{"formula": "SrC2", "sg": "I4/mmm", "xc": "ML-r²SCAN", "electron-polaron mass m_pol [m₀]": 0.83}
{"formula": "Cd2Ge2AsP3", "sg": "Pc", "xc": "ML-r²SCAN", "electron-polaron mass m_pol [m₀]": 0.084}
{"formula": "Ba3SiS5", "sg": "Pnma", "xc": "ML-r2SCAN+rVV10 and r2SCAN", "electron-polaron mass m_pol [m₀]": 1.65}
{"formula": "Ba5Bi2Te2Se6", "sg": "P-3m1", "xc": "ML-r2SCAN+rVV10 and r2SCAN", "electron-polaron mass m_pol [m₀]": 0.362}
{"formula": "Al2Ge2Se9", "sg": "P31c", "xc": "ML-r2SCAN+rVV10 and r2SCAN", "electron-polaron mass m_pol [m₀]": 0.53}
{"formula": "Na3NbO4", "sg": "C2/c", "xc": "ML-r²SCAN", "electron-polaron mass m_pol [m₀]": 8.2}
{"formula": "Ba2SiS4", "sg": "Pnma", "xc": "ML-r2SCAN+rVV10 and r2SCAN", "electron-polaron mass m_pol [m₀]": 1.69}
{"formula": "GaGd2O4Br", "sg": "P4/mmm", "xc": "ML-r²SCAN", "electron-polaron mass m_pol [m₀]": 0.76}
{"formula": "K2La2Ti3O10", "sg": "Pm", "xc": "ML-r²SCAN", "electron-polaron mass m_pol [m₀]": 2.55}
{"formula": "Ba4Sr3CaBe4Sb8", "sg": "Cmc21", "xc": "ML-r2SCAN+rVV10 and r2SCAN", "electron-polaron mass m_pol [m₀]": 0.46}
{"formula": "Ba2V2O7", "sg": "Pnma", "xc": "ML-r²SCAN", "electron-polaron mass m_pol [m₀]": 14.0}
{"formula": "LaNd2LuO6", "sg": "C2/c", "xc": "ML-r²SCAN", "electron-polaron mass m_pol [m₀]": 1.23}